Estimates from a network trained on simulations for real and hypothetical materials (not calculations).

Calculations on TeO$_{2}$ (101) covered by Re (0001) with ML-r²SCAN+rVV10 with HSE06 band edges yield an n-type Schottky barrier height of 1.87 eV.